Machine-learning estimates, not calculations

Calculations on a hexagonal Co(0001)/PdP2O6(210) junction with estimated r²SCAN+rVV10 (remark: this method failed a lab check: work of separation) yield a work of separation of 1.37 J/m².
With estimated r²SCAN+rVV10, we obtain for a BaMoO3(100)/Mn2Au(110) junction a work of separation of 1.96 J/m².
Calculations on a CuAu(101)/ZrAl3(001) junction with estimated r²SCAN+rVV10 yield a work of separation of 2.98 J/m².
With estimated r²SCAN+rVV10, we obtain for a CuS(0001)/Au(110) junction a work of separation of 1.59 J/m².
Calculations on a cubic La(100)/AgYTe2(001) junction with estimated r²SCAN+rVV10 (remark: this method failed a lab check: work of separation) yield a work of separation of 1.33 J/m².
Calculations on a Mn2Au(001)/Pb(111) junction with estimated r²SCAN+rVV10 yield a work of separation of 1.94 J/m².
With estimated r²SCAN+rVV10, we obtain for a ScRh3(110)/SiO2(100) [P41212] junction (remark: this method failed a lab check: work of separation) a work of separation of 2.8 J/m².
Calculations on a Sn(110)/MgPdF6(0001) junction with estimated r²SCAN+rVV10 (remark: this method failed a lab check: work of separation) yield a work of separation of 2.97 J/m².
With estimated r²SCAN+rVV10, we obtain for a Si2N2O(110)/KO(111) junction a work of separation of 1.13 J/m².
Calculations on a PtCoO2(11-20)/InSb(100) junction with estimated r²SCAN+rVV10 (remark: this method failed a lab check: work of separation) yield a work of separation of 1.62 J/m².
With estimated r²SCAN+rVV10, we obtain for a LaInO3(110)/MgGeN2(010) junction a work of separation of 2.11 J/m².
With estimated r²SCAN+rVV10, we obtain for a TaN(10-10) [P-62m]/Si(111) junction (remark: this method failed a lab check: work of separation) a work of separation of 3.18 J/m².
With estimated r²SCAN+rVV10, we obtain for a hexagonal Co(0001)/TaNi2(110) junction a work of separation of 4.59 J/m².
Calculations on a hexagonal CdS(0001)B/KPrS2(0001) junction with estimated r²SCAN+rVV10 yield a work of separation of 0.64 J/m².
Calculations on a Pt(100)/NiF2(110) junction with estimated r²SCAN+rVV10 (remark: this method failed a lab check: work of separation) yield a work of separation of 0.84 J/m².
Calculations on a SnNb2O6(100)/Au2O3(010) junction with estimated r²SCAN+rVV10 yield a work of separation of 1.23 J/m².
With estimated r²SCAN+rVV10, we obtain for a NiB(010)/Li3TaO4(001) junction (remark: this method failed a lab check: work of separation) a work of separation of 1.6 J/m².
With estimated r²SCAN+rVV10, we obtain for a Ga(100)/La10Si8O3(10-10) junction a work of separation of 1.95 J/m².
Calculations on a film of Ce(001) on matlockite-type BiOCl(001) with estimated r²SCAN+rVV10 (remark: this method failed a lab check: a work of adhesion's change between two substrates) yield a work of separation of 1.08 J/m².
Calculations on a tetragonal YSi2(101)/Ta2B(101) junction with estimated r²SCAN+rVV10 yield a work of separation of 4.16 J/m².
Calculations on a Ta3Al2C(110)/TaSe3(10-2) junction with estimated r²SCAN+rVV10 yield a work of separation of 1.79 J/m².
With estimated r²SCAN+rVV10, we obtain for Cmcm TaB(001) on Cmcm SrSn(010) a work of separation of 2.03 J/m².
Calculations on Fm-3m Li2S(111) on I-42d CuInSe2(101) with estimated r²SCAN+rVV10 yield a work of separation of 0.4 J/m².
Calculations on a ZrS(001)/MgSb2O6(001) junction with estimated r²SCAN+rVV10 (remark: this method failed a lab check: work of separation) yield a work of separation of 3.41 J/m².
Calculations on an YOF(0001)/CsH(100) junction with estimated r²SCAN+rVV10 yield a work of separation of 0.24 J/m².
With estimated r²SCAN+rVV10, we obtain for a Mo3Te4(01-12)/NiAs(10-10) junction a work of separation of 0.77 J/m².
With estimated r²SCAN+rVV10, we obtain for a NdCd(100)/Al(111) junction a work of separation of 2.18 J/m².
With estimated r²SCAN+rVV10, we obtain for Pnma Cr3C2(001) on P4/nbm BaAl2Te4(100) (remark: this method failed a lab check: work of separation) a work of separation of 1.39 J/m².
Calculations on a RuO2(110)/Rh2S3(100) junction with estimated r²SCAN+rVV10 (remark: this method failed a lab check: work of separation) yield a work of separation of 1.46 J/m².
With estimated r²SCAN+rVV10, we obtain for a TiIr3(111)/AgScSe2(10-12) junction (remark: this method failed a lab check: work of separation) a work of separation of 2.03 J/m².
With estimated r²SCAN+rVV10, we obtain for a PrH2(110)/CoB(210) junction a work of separation of 2.3 J/m².
Calculations on In(101) on MgWO4(010) (wolframite structure) with estimated r²SCAN+rVV10 (remark: this method failed a lab check: a work of adhesion's change between two substrates) yield a work of separation of 0.38 J/m².